Estimated by a model fitted to DFT

## Y(0001) on CaTiO3(001) (orthorhombic perovskite structure)
ML-predicted r²SCAN+rVV10 results
remark: this method failed a lab check: a work of adhesion's change between two substrates
interfacial work of separation: 2.24 J m-2